Properties predicted by machine learning for real and hypothetical materials.

With ML-DFT (r2SCAN), we obtain for Re3U2Si5 (space group P4/mnc, tetragonal) an intrinsic resistivity at 300 K of 168 μΩ cm.
Calculations on Ga3AlTi12Te8 (space group R3m, rhombohedral) with ML-DFT (r2SCAN) yield an intrinsic resistivity at 300 K of 96 μΩ cm.
Calculations on Ba3Si2Ge2 (space group Immm) with ML-DFT (r2SCAN) yield an intrinsic resistivity at 300 K of 80 μΩ cm.
Calculations on Al2Ni4Y3 (space group C2/m, monoclinic) with ML-DFT (r2SCAN) yield an intrinsic resistivity at 300 K of 39.4 μΩ cm.
Calculations on In2Hg3Ag6 (space group P-3, trigonal) with ML-DFT (r2SCAN) yield an intrinsic resistivity at 300 K of 14.5 μΩ cm.
Calculations on GaTi4N5 (space group Immm) with ML-DFT-PBEsol yield an intrinsic resistivity at 300 K of 37.0 μΩ cm.
Calculations on Rh2CaGe2 (space group I4/mmm, tetragonal) with ML-DFT (r2SCAN) yield an intrinsic resistivity at 300 K of 14.0 μΩ cm.
With ML-DFT (r2SCAN), we obtain for ZnSr4Si3 (space group Amm2, orthorhombic) an intrinsic resistivity at 300 K of 89 μΩ cm.
With ML-DFT (r2SCAN), we obtain for TlCu2Te8Pd7 (space group R-3m, rhombohedral) an intrinsic resistivity at 300 K of 75 μΩ cm.
Calculations on NiNaH3 (space group P42mc, tetragonal) with ML-DFT (r2SCAN) yield an intrinsic resistivity at 300 K of 6.3 μΩ cm.
With ML-DFT-PBEsol, we obtain for gadolinium diboride (space group I4/mmm, tetragonal) an intrinsic resistivity at 300 K of 17.6 μΩ cm.
Calculations on AlFeTi (space group Imma, orthorhombic) with ML-DFT (r2SCAN) yield an intrinsic resistivity at 300 K of 25.4 μΩ cm.
Calculations on SnZn2Ba2Ge (space group P-6m2, hexagonal) with ML-DFT (r2SCAN) yield an intrinsic resistivity at 300 K of 84 μΩ cm.
With ML-DFT-PBEsol, we obtain for Ir5In (space group P6/mmm) an intrinsic resistivity at 300 K of 30.7 μΩ cm.
With ML-PBEsol+SOC, we obtain for AuPd5P (space group P4/mmm, tetragonal) an intrinsic resistivity at 300 K of 10.8 μΩ cm.
With ML-PBEsol+SOC, we obtain for TiAgIn (space group Cmcm) an intrinsic resistivity at 300 K of 48 μΩ cm.
Calculations on PtPd6Ti (space group P4/mmm, tetragonal) with ML-DFT (r2SCAN) yield an intrinsic resistivity at 300 K of 19.7 μΩ cm.
With ML-DFT (r2SCAN), we obtain for GdCs (space group Pm-3m) an intrinsic resistivity at 300 K of 60 μΩ cm.
Calculations on CuNd2Si (space group P21/m, monoclinic) with ML-DFT-PBEsol yield an intrinsic resistivity at 300 K of 126 μΩ cm.
With ML-DFT-PBEsol, we obtain for ZnTi32S7N26 (space group P63/mmc, hexagonal) an intrinsic resistivity at 300 K of 62 μΩ cm.
With ML-DFT (r2SCAN), we obtain for Ba2Mg2Si3Sn8Rh (space group P-4m2, tetragonal) an intrinsic resistivity at 300 K of 50 μΩ cm.
Calculations on Ir2Ho5 (space group C2/c, monoclinic) with ML-DFT (r2SCAN) yield an intrinsic resistivity at 300 K of 166 μΩ cm.
With ML-DFT (r2SCAN), we obtain for Al2ThLi2 (space group R-3m, rhombohedral) an intrinsic resistivity at 300 K of 43.9 μΩ cm.
Calculations on PdMn (space group I41/amd, tetragonal) with ML-DFT-PBEsol yield an intrinsic resistivity at 300 K of 13.4 μΩ cm.